Estimates for ideal, clean interfaces

Crystal	Method	Remark	Interfacial work of separation [J m-2]
Ti (0001)/N-terminated tungsten carbide-structured TaN (10$\bar{1}$2)	ML-estimated r2SCAN+rVV10	this method has passed no lab check, and failed one on pairs that react	4.83
I$\bar{4}$2m Zr$_3$GeO$_8$ (101)/Pnna BiNbO$_4$ (100) stack	ML-estimated r2SCAN+rVV10	-	1.8